Surrogate-model predictions

| formula | method | remark | work of separation W_sep [J/m2] |
|---|---|---|---|
| I4̄2d CuAlS₂(101) covered by Fm3̄m LaH₂(110) | ML-estimated r2SCAN+rVV10 | this method failed a lab check: work of separation | 1.26 |
| Im-3m Ta(100) on Fm-3m NaCl(110) | ML-estimated r2SCAN+rVV10 | this method failed a lab check: work of separation | 0.77 |